Machine-learning estimates, not calculations

estimated r2SCAN+rVV10 run on film of cubic Ta3Al2C(100) on B2 LiTl(110) finished: ideal work of separation = 2.19 J/m^2
estimated r2SCAN+rVV10 run on P4/nmm NdOBr(001) on Pbca ZnSb(010) finished: ideal work of separation = 0.2 J/m^2
estimated r2SCAN+rVV10 run on Pm-3m SrHg(110) on P-43m Cu3TaSe4(110) (remark: this method failed a lab check: work of separation) finished: ideal work of separation = 1.24 J/m^2
estimated r2SCAN+rVV10 run on F-43m CuI(110) on Fd-3m Si(100) finished: ideal work of separation = 0.75 J/m^2
estimated r2SCAN+rVV10 run on film of tantalum nitride (10-10) (P-6m2) on NiAs-type rhodium monotelluride (10-11) finished: ideal work of separation = 1.38 J/m^2
estimated r2SCAN+rVV10 run on P63mc Ru7B3(0001) on Fm-3m Pb(111) finished: ideal work of separation = 3.05 J/m^2
estimated r2SCAN+rVV10 run on TiAl-terminated Ti3AlC(111)/gold(001) interface (remark: this method has passed no lab check, and failed one on pairs that react) finished: ideal work of separation = 3.92 J/m^2
estimated r2SCAN+rVV10 run on film of hexagonal niobium diselenide (0001) on CuAu-type NbIr(101) finished: ideal work of separation = 2.16 J/m^2
estimated r2SCAN+rVV10 run on film of chalcopyrite CaGeN2(001) on trigonal SrMg2As2(0001) finished: ideal work of separation = 1.26 J/m^2
estimated r2SCAN+rVV10 run on film of cubic Co2MnGa(100) on antifluorite sodium oxide (110) (remark: this method failed a lab check: work of separation) finished: ideal work of separation = 1.9 J/m^2
estimated r2SCAN+rVV10 run on film of cubic TiW(111) [bcc (111)] on monoclinic Sb2AsS2(20-1) (remark: this method failed a lab check: work of separation) finished: ideal work of separation = 3.53 J/m^2
estimated r2SCAN+rVV10 run on film of cubic calcium sulfide (100) on rhombohedral RbYS2(10-11) finished: ideal work of separation = 0.32 J/m^2
estimated r2SCAN+rVV10 run on film of body-centered cubic niobium(110) on trigonal InSiTe3(0001) (remark: this method failed a lab check: work of separation) finished: ideal work of separation = 2.15 J/m^2
estimated r2SCAN+rVV10 run on Sr-terminated strontium zirconate (101)/zinc(0001) interface (remark: this method failed a lab check: a work of adhesion's change between two substrates) finished: ideal work of separation = 0.89 J/m^2
estimated r2SCAN+rVV10 run on film of hexagonal close-packed osmium(10-11) on tetragonal scandium phosphate (110) (remark: this method failed a lab check: work of separation) finished: ideal work of separation = 1.06 J/m^2
estimated r2SCAN+rVV10 run on I41/amd TiO2(101) on I4/mmm CsAuCl3(112) finished: ideal work of separation = 0.29 J/m^2
estimated r2SCAN+rVV10 run on indium tantalate (−111)/lead(001) interface (remark: this method failed a lab check: a work of adhesion's change between two substrates) finished: ideal work of separation = 0.48 J/m^2
estimated r2SCAN+rVV10 run on film of cubic lanthanum tristannide (110) on hexagonal Ta2GaC(0001) finished: ideal work of separation = 2.82 J/m^2
estimated r2SCAN+rVV10 run on P-3m1 PtS2(0001) on R-3m Sb2Te2Se(0001) finished: ideal work of separation = 0.28 J/m^2
estimated r2SCAN+rVV10 run on film of cubic tantalum nitride (100) on tetragonal lanthanum oxybromide (001) (remark: this method failed a lab check: work of separation) finished: ideal work of separation = 0.47 J/m^2
estimated r2SCAN+rVV10 run on film of orthorhombic chromium monoboride (021) on orthorhombic SrCaGe(001) (remark: this method failed a lab check: work of separation) finished: ideal work of separation = 2.52 J/m^2
estimated r2SCAN+rVV10 run on Hf(0001) on KCl(110) (rock salt structure) (remark: this method failed a lab check: a work of adhesion's change between two substrates) finished: ideal work of separation = 0.72 J/m^2
estimated r2SCAN+rVV10 run on film of tantalum nitride (10-11) (P-6m2) on hexagonal aluminum diboride (10-11) finished: ideal work of separation = 3.43 J/m^2
estimated r2SCAN+rVV10 run on film of cubic Ba3SnO(100) on orthorhombic Gd3NbO7(010) (remark: this method failed a lab check: work of separation) finished: ideal work of separation = 1.63 J/m^2